CsPbF$_{8}$ (space group P4/nmm) / ML-r²SCAN shifted to the HSE06 gap / direct absorption onset at α = 10 μm⁻¹ 4.3 eV
CsSrBi (space group I$\bar{4}$3m) / ML-r²SCAN+rVV10 shifted to the HSE06 gap / direct absorption onset at α = 10 μm⁻¹ 2.3 eV
LiBaRhH$_{6}$ (space group F$\bar{4}$3m) / ML-r²SCAN shifted to the HSE06 gap / direct absorption onset at α = 10 μm⁻¹ 5.0 eV
KSr2Ta3O10 (space group P4/mmm) / ML-r²SCAN shifted to the HSE06 gap / direct absorption onset at α = 10 μm⁻¹ 5.6 eV